crystal & space group & theory & remark & result \\
\hline
monoclinic Ca$_3$V$_2$Ga$_2$ & No. 11 & ML-DFT-r2SCAN & - & shear modulus 23.6 GPa \\
PtTa on amorphous HfSiO4 & - & ML-DFT-r2SCAN & a learned potential made the glass; this method failed a lab check & effective work function 4.45 eV \\
Tl2In3Br5 & C2/m & ML-r²SCAN+rVV10 & - & bulk modulus 19.5 GPa \\
Y6IrI10 & P-1 & ML-r²SCAN+rVV10 & - & hole mass 2.01 m_e \\